Machine-learning estimates, not calculations

Formula; Method; Remark; Work of separation [J/m2]
P6/mmm ThNi2(10-11) on P63/m PrBr3(10-10); ML-estimated r2SCAN+rVV10; this method failed a lab check: work of separation; 0.62
cubic LaMg(110)/monoclinic Ni3Sn4(100) junction; ML-estimated r2SCAN+rVV10; -; 2.8
tetragonal BaCu2O2(100)/hexagonal WSe2(0001) junction; ML-estimated r2SCAN+rVV10; -; 0.57
tetragonal NbPd3(112)/monoclinic MoO2(10-1) junction; ML-estimated r2SCAN+rVV10; -; 2.45